Values estimated by a neural network for known or invented materials (not first-principles results):

Crystal	Symmetry	Functional	Luminous transmittance T_lum for a 10 nm thin film [%]
BaAu2Zn3	C2/m	ML-r2SCAN meta-GGA	29
NbPTe3Se	P-1	ML-r²SCAN+rVV10	38
TiMg3In2	C2/m	ML-r2SCAN meta-GGA	16
Mg4IrPdSb2	P-6m2	ML-r2SCAN meta-GGA	31
Mg2Zn6Ga4Cu5Ir3	P4/mmm	ML-r2SCAN meta-GGA	25
FeTiPd4Al2	P4/mmm	ML-r2SCAN meta-GGA	27
Sc6GeAs2Te3	C2/m	ML-r2SCAN meta-GGA	40
Hf3Ti2InPd2Au6	P1	ML-r2SCAN meta-GGA	26